Estimates, from a fitted model

For each compound: ML-estimated thermal conductivity [W m⁻¹ K⁻¹]; ML-estimated formation enthalpy [eV/atom]
Sr₂InO₃Br 2.5, -2.6
Zr₁.₁₂Ir₀.₉₈Sb₀.₃₆F₀.₅₄ 5.0, -1.5
BaCuSb 2.6, -0.75
Na₃LaSb₂ 1.6, -0.78
Ca3Sr2B4O11 2.5, -3.2
trigonal AgRh₂S₀.₃₇O₃.₆₃ (No. 164) 3.8, -0.9
RbDySiS₄ 1.2, -1.7
monoclinic Rb₀.₇Cs₀.₃FeSe₂ (No. 15) 1.6, -0.9
Zr₀.₈Gd₀.₂O₁.₉₂₆ 2.0, -3.8
SrYbBi 1.1, -0.9
Al0.65B0.35N 23, -1.4
Li₀.₈Na₀.₂CdBi 1.4, -0.30
Al2TaO4 5.6, -3.0
Cd₅SnB₃O₉F₃ 1.6, -2.1
HfNiAs 7.2, -0.9
Ir₀.₇Ge₀.₃O₂ 31, -1.1
Al₂PAs 30, -0.71
VIn2AuO7 3.2, -1.7
Si0.95Ge0.05F4 2.5, -3.3
cubic RuNiAs₆ (No. 204) 4.2, -0.26
Cs₇Pt₁₂ 10, -0.14
Rb₀.₆₈AlAg₀.₃Te₁.₉Se₀.₁ 0.58, -0.8
InSb₀.₃₆As₀.₆₄ 8, -0.23
AgSbSCl₂ 0.42, -0.62
SnSiBr₆ 0.51, -0.9
AlS 12, -1.2
Ag₃NbS₃.₉₅Se₀.₀₅ 0.9, -0.52
Yb₃Eu₅O₁₂ 4.0, -3.6
AgCr1.8Sn0.2S4 1.5, -0.72
TeN₂ 7.3, 0.69
K₂GeSe₃ 0.9, -1.0
Sr₃Se₂O₉ 1.7, -2.2